Calculated results with some random noise added

Compound  Space group  Case  Functional  Binding energy (positive if they attract) (Cl_C(+2) + Si_C(0) → Cl_C–Si_C(+2)) [eV]
4H-SiC  P63mc  Si on the C sublattice as a nearest neighbour of the Cl_C substitutional defect  approximate HSE06  -0.22